## SnHF [Pnma]
ML-r2SCAN meta-GGA results
electronic permittivity by r2SCAN: 4.37

## LaAgSb2O5 [Pc]
ML-HSE06 hybrid DFT results
electronic permittivity: 4.69

## NiCuO2 [P-4]
ML-r2SCAN meta-GGA results
electronic permittivity by r2SCAN: 7.46

## ordered Cd0.5Zn0.5S [Pmn21]
ML-HSE06 hybrid DFT results
electronic permittivity: 5.18

## Ni2ZrO5 [Pbam]
ML-r²SCAN+U and HSE06 results
electronic permittivity: 6.19

## K4Rb2Co3F12 [C2]
ML-r²SCAN+U and HSE06 results
electronic permittivity: 2.10

## Li2Sn2Se3 [C2/c]
ML-HSEsol results
electronic permittivity: 9.6

## BaMnP2O7 [I4/m]
ML-r²SCAN+U and HSE06 results
electronic permittivity: 2.75

## TlCoSnO5 [C2/c]
ML-HSE06 hybrid DFT results
electronic permittivity: 4.84

## Sr4InRuO8 [Cmmm]
ML-HSE06 hybrid DFT results
electronic permittivity: 4.31

## ordered Cs0.25Rb0.75H [I4/mmm]
ML-r²SCAN and r²SCAN+rVV10 results
electronic permittivity: 2.71

## HfTa(AsO4)3 [R3c]
ML-r2SCAN meta-GGA results
electronic permittivity: 3.09

## Sc2MgRuO6 [I-4]
ML-HSE06 hybrid DFT results
electronic permittivity: 4.84

## Ta2O5 (ditantalum pentoxide) [C2/c]
ML-HSE06 hybrid DFT results
electronic permittivity: 4.69

## Rb3BaNi2O5 [P42/mnm]
ML-r²SCAN+U results
electronic permittivity: 3.65

## Ba2CdPtSe4 [C2]
ML-HSE06 hybrid DFT results
electronic permittivity: 6.69